Calculated results with some random noise added

Crystal & Space group & System & Functional & Remark & Result \\
\hline
α-Al$_{2}$O$_{3}$ & - & Mg at the Al position paired with a Cu interstitial & approximate HSE06 & Mg_Al–Cu_i(+2) can rearrange into a lower defect; Mg_Al–Cu_i can rearrange into a lower defect & (2+/+) level's depth below the conduction band minimum 7.23 eV \\
cubic Y2O3 & Ia-3 & Ge on Y's site next to a vacancy of Y & approximate HSE06 & Ge_Y–v_Y(-4) may not be converged & (2-/4-) level's depth below the conduction band minimum 0.75 eV \\